We used a machine-learned model to estimate what the named method would give for every value below; these are not calculations or measurements. Some random noise has been added.

The value we adopt for the surrogate r2SCAN relaxed work of separation of a layer of NiAl(110) on a substrate of LiAlO2(100) (γ-LiAlO2 structure) with 2.3 Cl atoms per square nanometre sandwiched between them (remark: not checked against measurements) is 0.1 J/m².
For reference, the surrogate HSE06 sequential binding energy (energy with which the preformed neutral cluster holds one further neutral interstitial) for Ti at an interstitial site held at a vacancy whose nearest neighbours include one C in Ge (Fd-3m) is 4.77 eV.
Method: surrogate HSE06; property: pair stabilization energy (energy saved by combining two neutral defects into a neutral complex); structure: a defect pair in anatase TiO2 with Ca at a site normally held by Ti next to N substituting for O; value: -0.81 eV.
Surrogate r2SCAN | the Er/SiGe(001) heterointerface hosting Te at a site normally held by Si (remark: an idealized interface) | segregation energy (final minus initial energy as the dopant leaves the semiconductor interior for the best interface site) | about -4.5 eV
The surrogate HSE06 result for the binding energy (energy released when two neutral defects form a neutral pair) of a single Cd atom replacing Ga in the first coordination shell of a single F interstitial in GaN (P63mc) is 1.0 eV.
